Approximate values from a learned model for real and hypothetical materials (not simulated directly).

Calculations on a-SnO2-GeO2-SiO2-In2O3 (molar ratio 72.5:13.5:10.4:3.6) with ML-r²SCAN (remark: a learned potential made the glass) yield a low-frequency dielectric constant of 13.0. With ML-r²SCAN+rVV10 with HSE06 band edges, we obtain for Cmc21 K2Se3(010) on Fd-3m Ge(111) a valence band offset Ev(K2Se3) − Ev(Ge) of -1.36 eV. With ML-HSE, we obtain for Sr3Lu2O6 (C2/m) an estimated band-gap energy of 4.86 eV. With ML-r²SCAN with HSE06 band edges, we obtain for substitutional Mg on the Ga site in cubic ordered Ga0.75Al0.25P (P-43m, No. 215) (Δμ at the growth limit of lowest defect ΔHf) (remark: further charges may be stable) a formation energy with the Fermi level at midgap of 0.45 eV. With ML-r²SCAN, we obtain for orthorhombic AgFe4 (Fmmm, No. 69) a bulk modulus of 147 GPa. With ML-r²SCAN+rVV10 with HSE06 band edges, we obtain for K vacancy in CsK2Ce3PuS8 (Imm2) (in the growth that favours it most) (remark: further charges may be stable) a formation energy with the Fermi level at midgap of 0.60 eV. Calculations on the interface between Sr(111) and ruthenium diboride-structured OsB2(110) with ML-r²SCAN+rVV10 (remark: this method failed a lab check) yield an interfacial cleavage energy of 2.57 J m-2. Calculations on amorphous Ge50As12Se33S5 with ML-r²SCAN+rVV10 (remark: a learned potential made the glass) yield a formation energy per atom (E_form) of -0.05 eV atom⁻¹. Calculations on orthorhombic Lu2CaS4 (Pnma, No. 62) (temp. 300 K) with ML-r²SCAN+rVV10 yield a phonon thermal conductivity of the isotopically pure crystal of 3.14 W/(m·K). Calculations on a-Te48Se38Sb14 with an ML model of a learned potential yield a density ρ of 5.42 g cm⁻³. With ML-r²SCAN, we obtain for a-TiO2-HfO2-SiO2-Y2O3 (molar ratio 46.1:38.7:10.5:4.7) (remark: a learned potential made the glass) a low-frequency dielectric constant of 20.1. With ML-r²SCAN with HSE06 band edges, we obtain for an interstitial Li atom in trigonal La2O3 (P-3m1, No. 164) (Δμ at the growth limit of lowest defect ΔHf) (remark: further charges may be stable) a formation energy with the Fermi level at midgap of -0.22 eV. With ML-HSE06 + spin-orbit coupling, we obtain for the GaP/Ga0.25In0.75As interface on a (001) GaP substrate (remark: this method failed a lab check) a conduction band offset Ec(In0.75Ga0.25As) − Ec(GaP) of -0.77 eV. Calculations on monoclinic Ta6CaN3S6 (C2/m, No. 12) with ML-r²SCAN yield a rigidity modulus of 63 GPa. Calculations on the GaAs0.125P0.625Sb0.25/Cd0.625Zn0.375S interface on a (110) Ge substrate with ML-HSE06 + spin-orbit coupling (remark: this method failed a lab check) yield a valence band offset Ev(GaAs0.125P0.625Sb0.25) − Ev(Zn0.375Cd0.625S) of 1.57 eV. Calculations on a (131)-oriented orthorhombic MoS5 surface (Cmcm, No. 63) with ML-r²SCAN yield a work function of 4.94 eV. Calculations on a neutral Te vacancy in Ba4Ge2Te5S3 (P1) (Te-rich) with ML-r²SCAN+rVV10 yield a formation energy of 0.98 eV. Calculations on monoclinic TiHf3Na8S12 (C2/m, No. 12) with ML-r²SCAN+rVV10 yield a mh* of 1.05 m0. With ML-r²SCAN+rVV10, we obtain for the cubic ZnS(110)/Pt2Si(100) interface (remark: this method failed a lab check) a work of separation (WoS) of 1.18 J m-2. With ML-r²SCAN+rVV10, we obtain for amorphous Si39Li36Y25 oxide (remark: a learned potential made the glass) a formation energy per atom (E_form) of -3.11 eV atom⁻¹. With ML-r²SCAN, we obtain for the (011) surface of Ca2LaCu4Si4 (Immm) an oxygen adsorption energy calculated with the r²SCAN functional of -1.80 eV. Calculations on trigonal TlNi2HfO7As (P31c, No. 159) with ML-r²SCAN+U+rVV10 yield a bulk modulus of 104 GPa. Calculations on monoclinic MoLuN3 (C2/c, No. 15) with ML-r²SCAN yield an optical dielectric constant of 7.35. Calculations on substitutional Zn on the Ge site in monoclinic GeSe2 (P2_1/c, No. 14) with ML-r²SCAN+rVV10 with HSE06 band edges (remark: further charges may be stable) yield a trap level Et − Ev (-1/0) of 1.00 eV.